Surrogate-model predictions

* 3C-CSi, interstitial vanadium diffusion, q = +2: ML-predicted DFT-r2SCAN migration barrier 2.48 eV
* Co, Br_Co-V_Co pair, hcp: estimated r2SCAN activation energy for migration 0.89 eV
* Y2O3, B_i with charge +1, bixbyite: ML-estimated r2SCAN hopping barrier for long-range diffusion 1.34 eV
* crystalline InGaZnO4, with Ga and Zn ordered in rows, Pt_int [0]: ML-estimated HSE06 migration barrier 1.29 eV
* bulk 2H-WS2, interstitial Si atoms, q = +2: ML-predicted HSE06 migration energy 1.31 eV
* wurtzite AlN, vacancy-mediated I_N (V_N partner) [+1]: estimated r2SCAN rate-limiting migration barrier 4.99 eV
* monoclinic HfO2, interstitial W atom in charge state 0: surrogate HSE06 kinetic barrier to long-range diffusion 3.08 eV
* litharge-type SnO, mobile interstitial Br in charge state -1: ML-r2SCAN migration barrier 0.27 eV